Panel (b): Mn0.98Fe0.0095Cr0.0005Sn0.97Sc0.04B2O6, room-temperature ML-estimated index n 1.86.
Panel (b): GaW2, room-temperature ML-estimated Debye θ 423 K.
Panel (b): K(NiZr)2, room-temperature ML-estimated thermal conductivity κ 13 W/(m K).
Panel (b): Rb6InAs3, room-temperature ML-estimated highest optical phonon frequency 200 wavenumbers.
Panel (b): H3P, room-temperature ML-estimated index n 1.68.
Panel (b): Ba2Y0.3InSb0.7Te5, room-temperature ML-estimated lattice part of the thermal conductivity 0.57 W/mK.
Panel (b): Pnma CsPbBr0.5Cl2.5, room-temperature ML-estimated band gap 3.20 electron-volts.
Panel (b): NiPd0.75Pt0.25Ge, room-temperature ML-estimated electrical resistivity 43.0 μΩ cm.
Panel (b): Sc1.93Cr0.07Si2O7, room-temperature ML-estimated static dielectric constant 9.
Panel (b): CuCdSmTe3 [F-43m], room-temperature ML-estimated shear modulus 19.6 GPa.
Panel (b): InHfTiGe (P63/mmc), room-temperature ML-estimated in-plane lattice constant 0.2965 nm.
Panel (b): Zn3Si2Te6 (P-31c), room-temperature ML-estimated in-plane lattice constant 0.776 nm.
Panel (b): K3IrC12N12Se3, room-temperature ML-estimated band gap 5.32 electron-volts.
Panel (b): CuMnO3, room-temperature ML-estimated static dielectric constant 13.
Panel (b): Pt4Fe3Ga, room-temperature ML-estimated Debye θ 324 K.
Panel (b): SiTeSe4, room-temperature ML-estimated band gap 1.33 electron-volts.